Estimated by a model fitted to DFT

Within ML-HSE06, a vacancy–Fe defect pair (V(O)–Fe(Mg)) in periclase (magnesium oxide) (remark: shallow levels aren't counted) is found to have a (0/-) charge transition level above the VBM of 5.84 eV.

W on Sn's site next to interstitial Li in α-SnO (P4/nmm) was studied in estimated HSE06 (remark: shallow levels aren't counted), where its (3+/+) charge transition level above the VBM equals 0.24 eV.

Within estimated HSE06, Ga on Sn's site next to Zr on Sn's site in rutile SnO2 (P42/mnm) (remark: shallow levels aren't counted) is found to have a (0/-) charge transition level above the VBM of 0.86 eV.

Within surrogate HSE06, an O–Nb defect pair (O(i)–Nb(Ga)) in CuAu-I ordered In0.5Ga0.5As (an ordered alloy) (remark: shallow levels aren't counted) is found to have a (2+/0) charge transition level above the VBM of 0.35 eV.

A H–Sb defect pair (H(i)–Sb(Ti)) in tetragonal STO was studied in ML-estimated HSE06 (remark: shallow levels aren't counted), where its (2+/+) charge transition level above the VBM equals 3.34 eV.

A F–vacancy defect pair (F(i)–V(O)) in monoclinic zirconium dioxide was studied in ML-estimated HSE06 (remark: shallow levels aren't counted), where its (0/-) charge transition level above the VBM equals 4.38 eV.

A Cu–Co defect pair (Cu(i)–Co(i)) in diamond cubic silicon was studied in estimated HSE06 (remark: shallow levels aren't counted), where its (+/0) charge transition level above the VBM equals 0.74 eV.

Within surrogate HSE06, a Zn–C defect pair (Zn(Si)–C(Si)) in beta-silicon nitride (remark: shallow levels aren't counted) is found to have a (2-/4-) charge transition level above the VBM of 5.06 eV.

Within ML-estimated HSE06, W on Hf's site next to interstitial Na in HfO2 (Pca21) (remark: shallow levels aren't counted) is found to have a (2-/3-) charge transition level above the VBM of 5.12 eV.

A defect pair of substitutional P on the Se site and substitutional K on the Zn site in zinc-blende ZnSe was studied in ML-estimated HSE06 (remark: shallow levels aren't counted), where its (-/2-) charge transition level above the VBM equals 1.19 eV.

Within estimated HSE06, a Mg–C defect pair (Mg(Al)–C(O)) in θ-aluminum oxide (#12) (remark: shallow levels aren't counted) is found to have a (0/-) charge transition level above the VBM of 3.1 eV.

A Mn–Ti defect pair (Mn(i)–Ti(Al)) in wurtzite aluminum nitride was studied in estimated HSE06 (remark: shallow levels aren't counted), where its (4+/3+) charge transition level above the VBM equals 0.13 eV.

Within ML-estimated HSE06, Ti on Ga's site next to interstitial Li in β-Ga2O3 (C2/m) (remark: shallow levels aren't counted) is found to have a (2+/+) charge transition level above the VBM of 3.11 eV.

Within surrogate HSE06, a Ta–Ga defect pair (Ta(Hf)–Ga(Zr)) in ordered Hf0.5Zr0.5O2 (#7) (an ordered alloy) (remark: shallow levels aren't counted) is found to have a (+/0) charge transition level above the VBM of 0.72 eV.

Within ML-predicted HSE06, a Li–F defect pair (Li(i)–F(N)) in wurtzite gallium nitride (remark: shallow levels aren't counted) is found to have a (3+/+) charge transition level above the VBM of 1.96 eV.

Within surrogate HSE06, a Na–Te defect pair (Na(i)–Te(O)) in sinoite (disilicon dinitride oxide) (remark: shallow levels aren't counted) is found to have a (2+/+) charge transition level above the VBM of 0.5 eV.

A N–I defect pair (N(O)–I(O)) in hexagonal lanthana (#164) was studied in ML-predicted HSE06 (remark: shallow levels aren't counted), where its (2+/+) charge transition level above the VBM equals 2.28 eV.

Within ML-predicted HSE06, a vanadium interstitial adjacent to an As-for-O substitution in zincite (zinc oxide) (remark: shallow levels aren't counted) is found to have a (2+/+) charge transition level above the VBM of 1.78 eV.

Within ML-estimated HSE06, Mo on Cd's site next to P on Cd's site in zinc-blende CdTe (F-43m) (remark: shallow levels aren't counted) is found to have a (+/0) charge transition level above the VBM of 1.29 eV.

A Be–O defect pair (Be(i)–O(F)) in fluorite calcium fluoride was studied in surrogate HSE06 (remark: shallow levels aren't counted), where its (+/-) charge transition level above the VBM equals 7.78 eV.

Within ML-estimated HSE06, a vacancy–Re defect pair (V(O)–Re(Si)) in low quartz (silica) (remark: shallow levels aren't counted) is found to have a (0/-) charge transition level above the VBM of 5.91 eV.

Within surrogate HSE06, a Cu–C defect pair (Cu(Ge)–C(O)) in alpha-quartz germania (remark: shallow levels aren't counted) is found to have a (+/0) charge transition level above the VBM of 3.1 eV.

Within ML-estimated HSE06, a Zr–Bi defect pair (Zr(C)–Bi(C)) in 4H-silicon carbide (remark: shallow levels aren't counted) is found to have a (3+/2+) charge transition level above the VBM of 0.66 eV.

Ba on Zn's site next to Fe on Zn's site in zinc-blende ZnS (F-43m) was studied in estimated HSE06 (remark: shallow levels aren't counted), where its (0/-) charge transition level above the VBM equals 3.35 eV.